Task: estimate the ML-r2SCAN+U shifted to the HSE06 gap result for LaO4SrV in Cc.
Answer: birefringence (λ = 589 nm) 0.200